Learned estimates of DFT results.

1. In0.25Ga0.75As0.625Sb0.375/In0.25Al0.75As0.5625Sb0.4375 heterojunction, (001) orientation, at the in-plane lattice constant of InP: ML-HSE06 + SOC (remark: this method failed a lab check) CBO (second layer − the first layer) 0.7 eV